Calculated results with some random noise added

{"compound": "elemental silicon", "system": "V_Si–S_Si center", "method": "approximate HSE06", "remark": "at or just beyond a band edge in HSE06", "(+2/+1) thermodynamic transition level above the valence band edge [eV]": -0.13}
{"compound": "β-gallium sesquioxide", "system": "C_O–Al_Ga center", "method": "approximate HSE06", "(-1/-2) thermodynamic transition level above the valence band edge [eV]": 3.94}
{"compound": "4H-carborundum", "system": "S_C defect", "method": "approximate HSE06", "(+1/0) thermodynamic transition level above the valence band edge [eV]": 3.19}
{"compound": "germanium", "system": "N_Ge–C_Ge center", "method": "approximate HSE06", "(0/-1) thermodynamic transition level above the valence band edge [eV]": 0.47}
{"compound": "monoclinic hafnium(IV) oxide", "space_group": "P2_1/c", "system": "La_Hf–La_Hf center", "method": "approximate HSE06", "remark": "the host may rearrange around La_Hf–La_Hf(0)", "(0/-2) thermodynamic transition level above the valence band edge [eV]": 1.37}
{"compound": "alpha-Al2O3", "space_group": "R-3c", "system": "F on O's site next to F on O's site", "method": "approximate HSE06", "(+2/0) thermodynamic transition level above the valence band edge [eV]": 6.61}
{"compound": "gallium mononitride", "system": "Ga_i–As_N center", "method": "approximate HSE06", "(+3/+1) thermodynamic transition level above the valence band edge [eV]": 2}
{"compound": "indium gallium zinc oxide", "space_group": "P2/m", "system": "W_In–Ga_Zn center, ordered alloy phase", "method": "approximate HSE06", "remark": "Ga_Zn–W_In(+4) may not be converged", "(+4/+3) thermodynamic transition level above the valence band edge [eV]": 2.07}
{"compound": "monoclinic zirconium(IV) oxide", "system": "N_O–Ga_Zr center", "method": "approximate HSE06", "(+4/+3) thermodynamic transition level above the valence band edge [eV]": 0.41}
{"compound": "aluminium nitride", "system": "Zr_Al–Zn_Al center", "method": "approximate HSE06", "remark": "at or just beyond a band edge in HSE06", "(-1/-2) thermodynamic transition level above the valence band edge [eV]": 6.18}
{"compound": "C", "space_group": "Fd-3m", "system": "Al on C's site next to interstitial H", "method": "approximate HSE06", "(-1/-2) thermodynamic transition level above the valence band edge [eV]": 4.73}
{"compound": "h-BN", "space_group": "P63/mmc", "system": "Mg on B's site", "method": "approximate HSE06", "(0/-1) thermodynamic transition level above the valence band edge [eV]": 1.52}
{"compound": "2H-tungsten(IV) selenide", "space_group": "P6_3/mmc", "system": "N_Se defect", "method": "approximate HSE06", "(0/-1) thermodynamic transition level above the valence band edge [eV]": -0.05}
{"compound": "gallium monoarsenide", "system": "Te_As–S_As center", "method": "approximate HSE06", "remark": "the host may rearrange around S_As–Te_As(0)", "(+2/0) thermodynamic transition level above the valence band edge [eV]": 0.84}
{"compound": "wurtzite beryllium monoxide", "space_group": "P6_3mc", "system": "Li_Be–B_Be center", "method": "approximate HSE06", "remark": "some electrons of B_Be–Li_Be(-4) may be the host's own; B_Be–Li_Be(-4) may not be converged; B_Be–Li_Be(-6) can rearrange into a lower defect; some electrons of B_Be–Li_Be(-6) may be the host's own; B_Be–Li_Be(-6) may not be converged", "(-4/-6) thermodynamic transition level above the valence band edge [eV]": 9.26}
{"compound": "gallium monophosphide", "system": "V_P–S_P center", "method": "approximate HSE06", "remark": "the host may rearrange around S_P–v_P(0); S_P–v_P(-1) can rearrange into a lower defect; the host may rearrange around S_P–v_P(-1); S_P–v_P can rearrange into a lower defect", "(0/-1) thermodynamic transition level above the valence band edge [eV]": 1.61}
{"compound": "ordered Hf0.5Zr0.5O2", "space_group": "Pc", "system": "Ta_Hf–N_O center, ordered alloy phase", "method": "approximate HSE06", "(+3/+2) thermodynamic transition level above the valence band edge [eV]": 1.1}
{"compound": "zircon-type ZrSiO4", "system": "V_O–F_O center", "method": "approximate HSE06", "(+1/-1) thermodynamic transition level above the valence band edge [eV]": 5.21}